ML-r²SCAN gives cesium barium technetium oxide (Cs3BaTc2O8) (P-3m1, trigonal) a heat of formation of -1.99 eV/atom.